formula, symmetry, system, functional, remark, result
LaAlO3(10−14) (rhombohedral perovskite type) with a Rh(111) overlayer, -, -, ML-r2SCAN+rVV10 with HSE06 band edges, -, Schottky barrier to the conduction band 2.04 eV
melt-quenched amorphous Al26.8Hf11O62.2, -, -, ML-DFT (r2SCAN), a learned potential made the glass, static relative permittivity 11.7
NaLi5MgTe4, No. 160, -, ML-G0W0 with spin-orbit coupling, -, estimated energy gap 3.67 eV
K2CaYbP2, No. 137, Ca_{P}, ML-r2SCAN with HSE06 band edges, further charges may be stable, (-1/0) acceptor level above the valence band 1.30 eV
GeSi7C8, No. 186, V_{C}, ML-hybrid DFT (HSE06), further charges may be stable, (0/+1) donor level above the valence band 1.63 eV
Mg5Bi4Te, I4/m, "neutral Te vacancy, Te-rich", ML-r2SCAN+rVV10, -, ΔEf 2.77 eV
MnGaAsO6, No. 15, -, ML-r2SCAN+U and HSE06, -, static dielectric constant κ 14.7
MgIrSn, I41md, -, "ML-r2SCAN, quasi-harmonic to first order", -, direction-averaged linear expansion coefficient αL(300 K) computed with the r2SCAN functional 9.1 10⁻⁶/K
V3Ge on 6H-SiC(000-1), -, -, ML-DFT (r2SCAN), -, interface energy per unit area 1.87 J m-2
Sr3Si6Ni12Pd14, No. 156, -, ML-DFT (r2SCAN), -, estimated energy gap 0.00 eV
Sc5Sb3, No. 225, -, ML-DFT (r2SCAN), -, ħω_p 2.44 eV
"melt-quenched amorphous hafnium-silicon-boron (15 at.% Hf, 61 at.% Si and 24 at.% B)", -, -, ML-DFT (r2SCAN), a learned potential made the glass, energy of formation from the elements 0.06 eV/atom
"PbTiO3/BaZrTe3 heterojunction, coherently strained to (001)-oriented SrTiO3", -, -, an ML model of a dielectric-dependent hybrid + spin-orbit coupling, this method failed a lab check, conduction band offset Ec(second layer) − Ec(first layer) 0.15 eV
NaSr2HgPb2, No. 2, -, ML-DFT (r2SCAN), -, ρ(300 K) 110 uOhm cm
Sr, P63/mmc, dilute Pd solute, ML-DFT (r2SCAN), -, dissolution energy from the elemental solute -0.48 eV
amorphous GaScO3 on InGaAs2, -, -, ML-r2SCAN with hybrid band edges, a learned potential made the glass; this method failed a lab check, electron injection barrier 1.97 eV
melt-quenched amorphous Al19.8Hf19.8O42.2N18.1, -, -, ML-r2SCAN with HSE06's shift, a learned potential made the glass; this method failed a lab check, estimated optical band gap Eg from the Tauc plot 4.04 eV
Cu(Au) alloy at 500 K, -, -, ML-DFT (r2SCAN), -, intergranular segregation free energy -0.33 eV
In0.3125Ga0.6875As/In0.5625Al0.4375P on In0.5Al0.5As(001), -, -, ML-HSE06 + spin-orbit coupling, this method failed a lab check, valence band offset Ev(first layer) − Ev(second layer) 0.60 eV
VNb8Mn4, No. 166, -, ML-DFT (r2SCAN), -, K0 142 GPa
melt-quenched amorphous Te17.5La7.1Bi6.8Hf4.3O64.3, -, -, ML-DFT (r2SCAN), a learned potential made the glass, static relative permittivity 19.3
SrGa4Se7, No. 31, at 300 K, ML-DFT (r2SCAN), -, isotopically pure lattice thermal conductivity 0.62 W/mK
NiI2 bilayer, -, -, ML-r2SCAN+rVV10, this method failed a lab check, work of separation 0.228 J m-2
ZrTi2MnIr8, No. 160, (10-11) surface, ML-DFT (r2SCAN), -, specific surface energy 2.56 J m-2